Machine-learning estimates for known or invented materials:

When glassy Si-Al-Ge-P-O (cation ratio Si:Al:Ge:P = 52:35:7:6) is calculated with ML-r2SCAN+rVV10 (remark: a learned potential made the glass), the density is 2.54 g/cc. We ran ML-r2SCAN+rVV10 on the (102) surface of NaIrCl4 (C2/m) (from the bulk band edges) and found that its valence band maximum below the vacuum level is 6.28 eV.